Properties predicted by machine learning for real and hypothetical materials.

## Ti2Zn2Ag [Cmmm]
ML-r2SCAN results
total DOS at the Fermi energy: 0.57 per eV per atom